orthorhombic CaFNSr (space group Pmm2) was studied in ML-r2SCAN meta-GGA, where its elastic modulus c66 equals 35.2 GPa. monoclinic ordered FeP1.5As0.5 (space group Pm) was studied in ML-r2SCAN meta-GGA, where its elastic modulus c66 equals 181.4 GPa.